Predictions of a model fitted to DFT for real and hypothetical materials (not first-principles results)

We ran ML-DFT (r2SCAN) on YMgScO4 (Pnma) and found that its electronic contribution to the dielectric constant is 3.88.
We ran ML-hybrid DFT (HSE06) on the point defect N$_{S}$ in triclinic As2 S3 (P-1) (remark: further charges may be stable) and found that its (0/−1) level relative to the valence band maximum is 0.83 eV.
We ran ML-DFT (r2SCAN) on cubic Li3 O4 Sb1 (P-43n) and found that its hole effective mass m$_p$* is 5.6 m₀.
When MoSi-terminated trimolybdenum silicide (001) with a rhodium(001) overlayer is calculated with ML-r2SCAN+rVV10 (remark: this method failed a lab check), the separation work is 5.16 J m⁻².
We ran ML-DFT (r2SCAN) on EuIr2Sn2 (I4/mmm) and found that its B$_0$ is 112 GPa.
When melt-quenched amorphous Ge$_{0.28}$Si$_{0.27}$Se$_{0.23}$S$_{0.22}$ is calculated with ML-r2SCAN+D3 (remark: a learned potential made the glass), the estimated bandgap energy with band tails omitted is 1.63 eV.
We ran ML-DFT (r2SCAN) on melt-quenched amorphous Zn$_{0.47}$In$_{0.36}$Mg$_{0.11}$Sn$_{0.06}$O$_{1.24}$ (remark: a learned potential made the glass) and found that its dielectric constant κ (static) is 14.1.
We ran an ML model of a dielectric-dependent hybrid + SOC on the interface of Ba$_x$Ca$_{1-x}$SnO$_3$ (x = 0.5) with strontium zirconate, coherently strained to (001)-oriented PrScO$_3$ (remark: this method failed a lab check) and found that its valence band lineup (Ba$_{0.5}$Ca$_{0.5}$SnO$_3$ measured from SrZrO$_3$) is -0.21 eV.
When melt-quenched amorphous Sn$_{0.66}$Zr$_{0.34}$O$_x$ is calculated with ML-r2SCAN with HSE06's shift (remark: a learned potential made the glass; this method failed a lab check), the estimated E$_{Tauc}$ is 3.31 eV.
We ran ML-r2SCAN+rVV10 on the (0001) surface of Bi3Te2Se (P-3m1) and found that its WF is 4.60 eV.
We ran ML-r2SCAN+rVV10 on K2Zr7MoN10 (Imm2) (remark: without LO-TO splitting) and found that its top zone-centre optical mode is 685 cm-1.
When orthorhombic Li$_5$ScO$_4$ (lithium scandium oxide) (Pbca) is calculated with ML-DFT (r2SCAN), the electronic contribution to the dielectric constant is 2.98.